Estimated by a model fitted to DFT

Formula  Functional  Remark  Work of separation [J/m²]
TaN (11-20) (P-6m2) on MgAg (100) (Pm-3m)  ML-r²SCAN+rVV10  -  2.51
Cr3C (010) (Pnma) on PbSb2O6 (11-20) (P-31m)  ML-r²SCAN+rVV10  this method failed a lab check: work of separation  4.15
PdCoO2 (0001) (R-3m) on Ni2Ge (100) (Pnma)  ML-r²SCAN+rVV10  -  4.12
Co2B (211) (I4/mcm) on Ag2BaSnSe4 (001) (I222)  ML-r²SCAN+rVV10  this method failed a lab check: work of separation  1.63
Co2MnGe (100) (Fm-3m) on Ho (10-10) (P6_3/mmc)  ML-r²SCAN+rVV10  -  3.82
I4/m Nb4N5(100) on Fm-3m Al(100)  ML-r²SCAN+rVV10  -  1.95
CuAu3 (111) (Pm-3m) on PbO (100) (Pbcm)  ML-r²SCAN+rVV10  this method failed a lab check: work of separation  0.63
ZrRh3 (100) (Pm-3m) on CaZn2As2 (10-11) (P-3m1)  ML-r²SCAN+rVV10  this method failed a lab check: work of separation  2.61
HgPo (100) (Fm-3m) on ZnSe2 (100) (Pa-3)  ML-r²SCAN+rVV10  this method failed a lab check: work of separation  0.54
Cmcm NiB(010) on P-3m1 Li2CeP2(0001)  ML-r²SCAN+rVV10  this method failed a lab check: work of separation  1.14
I4/mmm Pt2Si(101) on Pnma TcP3(100)  ML-r²SCAN+rVV10  this method failed a lab check: work of separation  2.16
Fd-3m LaMg2(111) on Pm-3m ScPt3(111)  ML-r²SCAN+rVV10  -  3.16
GaSe (0001) (P-6m2) on YF3 (101) (Pnma)  ML-r²SCAN+rVV10  -  0.26
In (110) (I4/mmm) on Ag3PSe4 (010) (Pmn2_1)  ML-r²SCAN+rVV10  this method failed a lab check: work of separation  0.6
Ca2PI (0001) (R-3m) on PbS (111) (Fm-3m)  ML-r²SCAN+rVV10  -  0.32
YGa2 (0001) (P6/mmm) on Ti2InN (0001) (P6_3/mmc)  ML-r²SCAN+rVV10  -  3.92
TmAu (111) (Pm-3m) on SnO2 (101) (P4_2/mnm)  ML-r²SCAN+rVV10  this method failed a lab check: work of separation  3.72
Pm-3m SrMg(100) on P4/mmm Sr2Nb5O9(001)  ML-r²SCAN+rVV10  -  2.4
NbSb2 (001) (C2/m) on Li3P (10-10) (P6_3/mmc)  ML-r²SCAN+rVV10  this method failed a lab check: work of separation  1.09
Rb2Te (111) (Fm-3m) on InTaO4 (110) (P2/c)  ML-r²SCAN+rVV10  -  0.83
Y2C (10-14) (R-3m) on AlN (11-20) (P6_3mc)  ML-r²SCAN+rVV10  this method failed a lab check: work of separation  3.07
P63/mmc PdTe(10-11) on P-3m1 TiSe2(0001)  ML-r²SCAN+rVV10  -  0.5
Cu (100) (Fm-3m) on In (001) (I4/mmm)  ML-r²SCAN+rVV10  -  2.11
Pm-3n Nb3Sn(100) on Pm-3m Ti3InN(100)  ML-r²SCAN+rVV10  -  3.42
Im-3m Ta(110) on Pnma SrZrO3(010)  ML-r²SCAN+rVV10  this method failed a lab check: work of separation  1.95
ZrO2 (100) (Pca2_1) on Ca2V2O7 (101) (P-1)  ML-r²SCAN+rVV10  -  1.07
AgInS2 (101) (I-42d) on Sb2TeSe2 (0001) (R3m)  ML-r²SCAN+rVV10  -  0.29
Ta (110) (Im-3m) on YPtSb (110) (F-43m)  ML-r²SCAN+rVV10  this method failed a lab check: work of separation  3.37
CrB4 (100) (Pnnm) on CoSi (100) (P2_13)  ML-r²SCAN+rVV10  -  4.02
Ag3Sn (100) (Pmmn) on V3Sb (111) (Pm-3n)  ML-r²SCAN+rVV10  -  2.61
Co2AlSi2 (01-11) (P-3m1) on MgS (100) (Fm-3m)  ML-r²SCAN+rVV10  this method failed a lab check: work of separation  0.59
TiB (001) (Pnma) on Sr3Ti2O7 (001) (I4/mmm)  ML-r²SCAN+rVV10  this method failed a lab check: work of separation  1.82